1. CsNaTe (P4/nmm): ML-HSE06 hybrid DFT predicted band gap 2.92 eV
2. Al2Cd3GaCu3S9 (P-1): ML-HSE06 with spin-orbit coupling predicted band gap 2.18 eV
3. Li₂Cu₃F₈ (P4₃32): ML-HSE06 hybrid DFT predicted band gap 4.83 eV
4. InGaFe₂Si₂Pt₂ (Cmmm): ML-HSE06 hybrid DFT predicted band gap 0.00 eV
5. Tm₂Ni₂BiAsAu₂ (P1̄): ML-HSE06 hybrid DFT (remark: 4f levels left out) predicted band gap 0.00 eV
6. Na₂Sr₁₄Ge₃Te₉ (P1): ML-HSE06 hybrid DFT predicted band gap 1.41 eV
7. AsSe2 (C2): ML-HSE06 hybrid DFT predicted band gap 1.70 eV
8. NaTi₂CrBr₄Cl₈ (P1): ML-HSE06 hybrid DFT predicted band gap 2.71 eV
9. Ti3Te (I-4): ML-HSE06 hybrid DFT predicted band gap 0.00 eV
10. Li₃CeLa₂Se₆ (C2/m): ML-HSE06 hybrid DFT predicted band gap 2.60 eV
11. Na₇Li₇PoOs₇Cl₄₃ (P1̄): ML-HSE06 hybrid DFT predicted band gap 0.86 eV
12. Sr₄BiAsI₂ (P2/m): ML-HSE06 hybrid DFT predicted band gap 1.51 eV